- a-(SiO2)0.601(TiO2)0.363(La2O3)0.036: ML-HSE06 (remark: a learned potential made the glass) predicted gap with tail states 4.64 eV
- Pd3Sr2P3 (Immm, #71): ML-r2SCAN resistivity at 300 K 45.8 μΩ cm
- amorphous Al59Mg25Si16 oxide: an ML model of a learned potential density 2.77 g/cm³
- tellurium disulfide (P2/c, #13): ML-HSE06 predicted band gap 1.71 eV
- CsCl-type PrCd (110)/cubic GaN (100): ML-r2SCAN+rVV10 with HSE06 band edges (remark: this method failed a lab check; 4f levels left out) electron barrier 0.93 eV
- Pt4Bi4CdZnLu2 (R-3m, #166): ML-r2SCAN+rVV10 predicted band gap 0.00 eV
- Ni12GaIn2Zr3 (C2, #5), paired Ga-on-Zr and Zr-on-Ga antisites, charge: 0: ML-r2SCAN energy to exchange two nearby atoms 0.94 eV
- a-(B2O3)0.658(SiO2)0.246(P2O5)0.096: ML-r2SCAN+rVV10 (remark: a learned potential made the glass) formation energy -2.56 eV/atom
- NbIr3 on BeTe(110): ML-r2SCAN interface energy 1.50 J/m²
- Pt3GaSr5Ba6 (Cmmm, #65), (010)-oriented surface: ML-r2SCAN work function 2.37 eV
- In0.875Ga0.125As/Hg0.4375Zn0.5625S on GaAs(110): ML-HSE06+SOC (remark: this method failed a lab check) hole barrier from the first layer into the second 1.39 eV
- Au5Mg2 (C2/c, #15): ML-r2SCAN plasma frequency 6.28 eV
- I-42d CuAlTe2(001) on P63/mmc BaNiO3(10-10): ML-r2SCAN+rVV10 with HSE06 band edges valence offset (film less substrate) 0.52 eV
- Mg4Zn13Y6 (Im-3m, #229): ML-r2SCAN mean linear thermal expansion at 300 K 16.0 ppm/K
- CoAg16Y7O32 (P1, #1): ML-r2SCAN+U formation energy -1.40 eV per atom
- rubidium dimolybdate (Ama2, #40), Mo_i: ML-HSE06 (remark: further charges may be stable) transition level above valence band (0/-1) 4.37 eV